# Learned estimates of DFT results for known or invented materials

Formula	Space group	Case	Method	Isotopically pure lattice thermal conductivity [W/(m K)]
GaGeAsS	P2₁/c, monoclinic	at 300 K	ML-r2SCAN+rVV10	14.1